Machine-learning estimates.

Q: What does ML-r²SCAN+rVV10 give for Pm-3m SrTiO3(110) on P42/mnm ThO2(110)?
A: The shortest interatomic distance across the interface is 2.16 Å.

Task: estimate the ML-r²SCAN+rVV10 result for SiGe (110) (F-43m) with a KAuO2 (010) (Pmmm) overlayer.
Answer: shortest interatomic distance across the interface 3.36 Å

Q: What does ML-r²SCAN+rVV10 give for InP (111)B (F-43m) with a Pt (100) (Fm-3m) overlayer, coincidence cell 2?
A: The shortest interatomic distance across the interface is 2.27 Å.

Task: estimate the ML-r²SCAN+rVV10 result for V2B3 (010) (Cmcm) with a Cs2PbCl6 (110) (Fm-3m) overlayer.
Answer: shortest interatomic distance across the interface 2.25 Å

Q: What does ML-r²SCAN+rVV10 give for ZrMo2 (100) (Fd-3m) with a MgSe (100) (Fm-3m) overlayer?
A: The shortest interatomic distance across the interface is 2.63 Å.

Q: What does ML-r²SCAN+rVV10 give for SrN2O6 (111) (Pa-3) with an YN (100) (Fm-3m) overlayer?
A: The shortest interatomic distance across the interface is 2.44 Å.

Q: What does ML-r²SCAN+rVV10 give for P63/mmc Ru2B3(10-10) on I4/mmm Bi2O2Se(101)?
A: The shortest interatomic distance across the interface is 1.43 Å.

Q: What does ML-r²SCAN+rVV10 give for Ga2AsP (001) (P-4m2) [zincblende (100)] with a Fe (111) (Im-3m) overlayer?
A: The shortest interatomic distance across the interface is 2.29 Å.

Task: estimate the ML-r²SCAN+rVV10 result for LiAlSi (110) (F-43m) with a Gd3BiO3 (100) (C2/m) overlayer.
Answer: shortest interatomic distance across the interface 1.88 Å

Task: estimate the ML-r²SCAN+rVV10 result for InP (110) (F-43m) with a RbAu (110) (Pm-3m) overlayer.
Answer: shortest interatomic distance across the interface 2.68 Å

Q: What does ML-r²SCAN+rVV10 give for CaCrO4 (100) (I41/amd) with a V8N (100) (P42/mnm) overlayer?
A: The shortest interatomic distance across the interface is 1.86 Å.

Task: estimate the ML-r²SCAN+rVV10 result for Si3N4 (0001) (P63/m) with a Co2B (110) (I4/mcm) overlayer.
Answer: shortest interatomic distance across the interface 1.84 Å

Task: estimate the ML-r²SCAN+rVV10 result for ZrO2 (001) (P42/nmc) with a Bi2TeO5 (100) (Aem2) overlayer.
Answer: shortest interatomic distance across the interface 2.19 Å

Task: estimate the ML-r²SCAN+rVV10 result for GeSb2Te4 (0001) (R-3m) with a Mg2Sn (111) (Fm-3m) overlayer.
Answer: shortest interatomic distance across the interface 2.96 Å

Task: estimate the ML-r²SCAN+rVV10 result for Bi2GeTe4 (0001) (R-3m) with a SrF2 (110) (Fm-3m) overlayer.
Answer: shortest interatomic distance across the interface 3.35 Å

Task: estimate the ML-r²SCAN+rVV10 result for GeO2 (110) (P42/mnm) with an Al2O3 (0001) (R-3c) overlayer, coincidence cell 4.
Answer: shortest interatomic distance across the interface 1.84 Å

Q: What does ML-r²SCAN+rVV10 give for I4/mmm MoSi2(001) on Pm-3m TmTl(100)?
A: The shortest interatomic distance across the interface is 2.73 Å.

Task: estimate the ML-r²SCAN+rVV10 result for MgCN2 (01-12) (R-3m) with a PtAl (100) (P213) overlayer.
Answer: shortest interatomic distance across the interface 2.03 Å

Q: What does ML-r²SCAN+rVV10 give for RuS2 (100) (Pa-3) with a KMgF3 (100) (Pm-3m) overlayer?
A: The shortest interatomic distance across the interface is 2.71 Å.

Q: What does ML-r²SCAN+rVV10 give for Fm-3m Pt(100) on Fm-3m Au(110), fit 2?
A: The shortest interatomic distance across the interface is 2.66 Å.

Task: estimate the ML-r²SCAN+rVV10 result for PdAs2 (110) (Pa-3) with a ScAl3 (100) (Pm-3m) overlayer.
Answer: shortest interatomic distance across the interface 2.45 Å

Q: What does ML-r²SCAN+rVV10 give for ScPd3 (111) (Pm-3m) with an YPt2 (111) (Fd-3m) overlayer?
A: The shortest interatomic distance across the interface is 2.67 Å.

Task: estimate the ML-r²SCAN+rVV10 result for Gd2Ti2O7 (110) (Fd-3m) with a GaAs (110) (F-43m) overlayer.
Answer: shortest interatomic distance across the interface 1.91 Å

Q: What does ML-r²SCAN+rVV10 give for F-43m Li2AgSb(110) on Pn-3m SiC2N4(110), fit 2?
A: The shortest interatomic distance across the interface is 1.92 Å.

Task: estimate the ML-r²SCAN+rVV10 result for MoO2 (101) (P42/mnm) with a K2SnCl6 (100) (Fm-3m) overlayer.
Answer: shortest interatomic distance across the interface 2.56 Å

Q: What does ML-r²SCAN+rVV10 give for Al4C3 (0001) (R-3m) with a TiC (100) (Fm-3m) overlayer?
A: The shortest interatomic distance across the interface is 2.06 Å.

Q: What does ML-r²SCAN+rVV10 give for As (0001) (R-3m) with a Nb3Au (100) (Pm-3n) overlayer?
A: The shortest interatomic distance across the interface is 2.54 Å.

Task: estimate the ML-r²SCAN+rVV10 result for La4Ti3O12 (10-14) (R-3) with a NbIr3 (100) (Pm-3m) overlayer.
Answer: shortest interatomic distance across the interface 1.97 Å

Q: What does ML-r²SCAN+rVV10 give for CdMg2Sb2 (10-11) (P-3m1) with a Ni3P (110) (I-4) overlayer?
A: The shortest interatomic distance across the interface is 2.46 Å.

Task: estimate the ML-r²SCAN+rVV10 result for AgInSe2 (110) (I-42d) with a SrPd5 (10-10) (P6/mmm) overlayer.
Answer: shortest interatomic distance across the interface 2.45 Å

Task: estimate the ML-r²SCAN+rVV10 result for Pa-3 PtP2(110) on Fdd2 Ag2O3(110).
Answer: shortest interatomic distance across the interface 1.52 Å

Q: What does ML-r²SCAN+rVV10 give for Pnma ThS2(100) on 6H SiC(10-10)?
A: The shortest interatomic distance across the interface is 1.95 Å.